# Learned estimates of DFT results for real and hypothetical materials

| Formula | Method | Remark | low-frequency dielectric constant |
|---|---|---|---|
| amorphous Ta₂O₅-La₂O₃ (molar ratio 78:22) | ML-r²SCAN | a learned potential made the glass | 19.6 |
| amorphous Ca85Nb15 oxide | ML-r²SCAN | a learned potential made the glass | 15.2 |
| amorphous Ga₂O₃-SiO₂ (molar ratio 62.6:37.4) | ML-r²SCAN | a learned potential made the glass | 9.1 |
| amorphous Sr₀.₅₆Hf₀.₄₄O₁.₂₁N₀.₁₅ | ML-r²SCAN | a learned potential made the glass | 14.9 |
| amorphous Ni80Ga20 oxide | ML-r²SCAN | a learned potential made the glass | 12.2 |
| amorphous Si₀.₇₆Ca₀.₁₄Y₀.₁O₀.₇₈N₀.₆₉ | ML-r²SCAN | a learned potential made the glass | 9.1 |
| amorphous Sb₄₆Te₂₈As₂₁Se₅ | ML-r²SCAN | a learned potential made the glass | 41.4 |
| amorphous Sb52Si8Te27S13 | ML-r²SCAN | a learned potential made the glass | 31.9 |
| amorphous Nb₂O₅-Sc₂O₃ (molar ratio 90:10) | ML-r²SCAN | a learned potential made the glass | 23.1 |
| amorphous La95Zr5 oxynitride with 81% N | ML-r²SCAN | a learned potential made the glass | 27.8 |
| amorphous Al₂O₃-SiO₂ (molar ratio 35.1:64.9) | ML-r²SCAN | a learned potential made the glass | 5.79 |
| amorphous TeO₂-La₂O₃-Bi₂O₃ (molar ratio 61.1:22.2:16.7) | ML-r²SCAN | a learned potential made the glass | 19.2 |
| amorphous HfO₂-Ta₂O₅-SiO₂ (molar ratio 79.3:18.3:2.4) | ML-r²SCAN | a learned potential made the glass | 18.6 |
| amorphous In76Al15P9 oxide | ML-r²SCAN | a learned potential made the glass | 14.0 |
| amorphous ZnO-ZrO₂-Ga₂O₃-SnO₂ (molar ratio 51.1:25:8.7:15.2) | ML-r²SCAN | a learned potential made the glass | 15.9 |
| amorphous SiO₂-Al₂O₃-ZrO₂ (molar ratio 57:21.2:21.8) | ML-r²SCAN | a learned potential made the glass | 7.29 |
| amorphous ZnO-Ga₂O₃-WO₃ (molar ratio 60.6:14.3:25.1) | ML-r²SCAN | a learned potential made the glass | 12.1 |
| amorphous In₂O₃-ZrO₂-WO₃ (molar ratio 37.9:31.7:30.3) | ML-r²SCAN | a learned potential made the glass | 17.6 |
| amorphous Ta58Lu26Hf16 oxide | ML-r²SCAN | a learned potential made the glass | 17.3 |
| amorphous In₂O₃-SnO₂-Ga₂O₃ (42.4 mol% In₂O₃ and 9.1 mol% Ga₂O₃, balance SnO₂) | ML-r²SCAN | a learned potential made the glass | 15.3 |
| amorphous As53Ge20Te27 | ML-r²SCAN | a learned potential made the glass | 19.8 |
| amorphous Hf₀.₈₂Y₀.₁₈O₁.₂₃N₀.₄₅ | ML-r²SCAN | a learned potential made the glass | 22.0 |
| amorphous SiO₂-GeO₂ (molar ratio 67:33) | ML-r²SCAN | a learned potential made the glass | 4.31 |
| amorphous Zn53W27In20 oxide | ML-r²SCAN | a learned potential made the glass | 14.0 |
| amorphous Al₀.₇₄Zr₀.₂₆O₀.₇₂N₀.₆₁ | ML-r²SCAN | a learned potential made the glass | 14.2 |
| amorphous Se₅₂Ge₃₅Ga₁₃ | ML-r²SCAN | a learned potential made the glass | 18.4 |
| amorphous Ge₄₅Se₂₈S₁₆Te₁₁ | ML-r²SCAN | a learned potential made the glass | 18.6 |
| amorphous SiO₂-HfO₂ (molar ratio 86:14) | ML-r²SCAN | a learned potential made the glass | 4.78 |
| amorphous Lu84La16 oxide | ML-r²SCAN | a learned potential made the glass | 16.8 |
| amorphous B₅₉H₃₂Mo₉ (1.297 g/cc) | ML-r²SCAN | a learned potential made the glass | 7.6 |
| amorphous HfO₂-Al₂O₃-GeO₂ (molar ratio 68.6:16.3:15.1) | ML-r²SCAN | a learned potential made the glass | 14.7 |
| amorphous WO₃-ZrO₂-Al₂O₃ (molar ratio 52:35:13) | ML-r²SCAN | a learned potential made the glass | 11.6 |